Machine-learning estimates, not calculations

hexagonal LaGa2(0001)/anti-ThCr2Si2-type Gd2BiO2(001)
functional: ML-estimated r2SCAN+rVV10
W_sep: 2.5 J/m^2

Fm-3m YH2(111) on Imm2 Cu2SnTe3(101)
functional: ML-estimated r2SCAN+rVV10
W_sep: 1.2 J/m^2